Estimated by a model fitted to DFT

We ran ML-estimated HSE06 on the nearest-neighbour pair of an interstitial O atom and the Na_Hf substitutional defect in monoclinic HfO2 (remark: shallow levels aren't counted) and found that its -1/-3 thermodynamic level (from VBM) is 2.03 eV. When a nearest-neighbor pair of a H interstitial and Be substituting for Ga in cubic GaP is calculated with surrogate HSE06, the binding energy (positive if they attract) (Be_Ga(-1) + H_i(+1) → Be_Ga–H_i(0)) is 1.02 eV. When a vacancy left by a missing Zn atom as a nearest neighbour of the Fe-on-Zn substitution in wurtzite ZnO is calculated with ML-estimated HSE06, the defect-pair binding energy for Fe_Zn(+1) + v_Zn(-1) → Fe_Zn–v_Zn(0) is 1.13 eV. We ran surrogate r2SCAN on Ni migration by the interstitial mechanism in ZrO2 (space group P42/nmc) (tetragonal, charge +1) and found that its migration barrier is 1.61 eV. We ran ML-predicted HSE06 on a complex of a Cl-on-N substitution and interstitial vanadium in disilicon dinitride oxide (Si2N2O) (space group #36) (remark: shallow levels aren't counted) and found that its transition level above valence band (+1/0) is 4.4 eV. When a complex of a Mg_C substitution and a P atom occupying a C site in 4H-SiC is calculated with surrogate HSE06 (remark: shallow levels aren't counted), the ε(+2/+1) − E_V is 0.65 eV. When S on O's site next to interstitial Cl in quartz-type GeO2 is calculated with estimated HSE06 (remark: shallow levels aren't counted), the depth of the 0/-1 level below the CBM is 1.8 eV. We ran estimated HSE06 on Mg at a site normally held by Sn and a vacancy left by a missing O atom on neighbouring sites in litharge-type SnO and found that its binding energy (positive if they attract) (Mg_Sn(0) + v_O(0) → Mg_Sn–v_O(0)) is 0.72 eV. When Mo on Ga's site next to S on O's site in β-Ga2O3 (space group C2/m) is calculated with ML-HSE06, the energy lowering upon pairing, Mo_Ga(+2) + S_O(0) → Mo_Ga–S_O(+2) is -0.12 eV. We ran ML-HSE06 on the nearest-neighbour configuration of Ge at a site normally held by Ga and the Li-on-Ga substitution in cubic GaAs and found that its binding energy, neutral complex from neutral partners is 1.65 eV. We ran ML-HSE06 on H migration by the interstitial mechanism in ZnTe (space group F-43m) (zinc-blende, charge +1) and found that its migration barrier is 0.54 eV. When the nearest-neighbour configuration of an extra Mn atom between lattice sites and a single P atom replacing Si in silicon is calculated with estimated HSE06, the charge-conserving binding energy for P_Si(+1) + Mn_i(0) → P_Si–Mn_i(+1) is 0.11 eV. We ran surrogate r2SCAN on mobile interstitial Sb with charge +1 in diamond and found that its migration barrier is 5.73 eV. We ran ML-predicted r2SCAN on Zn migration by the interstitial mechanism in Cu2O (space group Pn-3m) (cuprite, charge 0) and found that its migration barrier is 0.39 eV. When Na migration by the vacancy mechanism in TaC (space group Fm-3m) (rock-salt, on C's site, paired with a vacancy of C) is calculated with estimated r2SCAN, the diffusion barrier is 4.22 eV. We ran surrogate HSE06 on the +1 state of interstitial Ni atoms in La2O3 (space group P-3m1) (hexagonal) and found that its migration enthalpy is 0.64 eV. When a N_i interstitial beside Sn replacing a B atom in h-BN is calculated with ML-predicted HSE06, the pair binding energy (Sn_B(0) + N_i(-1) → Sn_B–N_i(-1)) is 2.56 eV. When one Si atom in place of a host Ga atom paired with one Re atom in place of a host Zn atom at nearest-neighbour distance in InGaZnO4 (space group P2/m) (an ordered alloy) is calculated with estimated HSE06, the binding energy (positive if they attract) (Fermi level at the valence band's top) is -1.21 eV. We ran ML-predicted r2SCAN on manganese migration by the interstitial mechanism in HfSiO4 (space group I41/amd) (zircon-type, charge +2) and found that its kinetic barrier to long-range diffusion is 0.41 eV. When the C_Ge-Cl_i complex in germanium is calculated with estimated HSE06, the reaction energy gain for C_Ge(0) + Cl_i(0) → C_Ge–Cl_i(0) is 0.55 eV. We ran ML-estimated HSE06 on the V_O-Li_i complex in bixbyite Y2O3 and found that its binding energy for v_O(+2) + Li_i(+1) → v_O–Li_i(+3) is -0.47 eV. We ran ML-predicted HSE06 on a Ti_Zn substitution beside Mg on the Zn site in zinc-blende ZnSe (space group F-43m) and found that its binding energy with pair and constituents neutral is 0.08 eV. We ran estimated HSE06 on Hf on Sc's site next to Sb on Sc's site in bixbyite Sc2O3 and found that its complex binding energy for total charge -1 is 0.8 eV. We ran ML-predicted HSE06 on the 1NN complex of Sn occupying one In site with one S atom in place of a host O atom in c-In2O3 and found that its binding energy (positive if they attract) (between neutral defects) is -0.02 eV.